Surrogate-model predictions

monoclinic HfO2 [P21/c], Ag substituting for Hf immediately neighbouring substitutional Ca on the Hf site by surrogate HSE06 (remark: shallow levels aren't counted) -> transition level above valence band (-3/-4) 2.42 eV